Estimates for ideal, clean interfaces

ML-predicted r²SCAN+rVV10 gives ZnSb2O6(100)/PrOCl(001) a work per unit area to separate the interface into two free surfaces of 0.64 J m-2.
ML-predicted r²SCAN+rVV10 predicts that LaSe(100)/SrIn2O4(001) (remark: this method failed a lab check: work of separation) has a work per unit area to separate the interface into two free surfaces of 1.43 J m-2.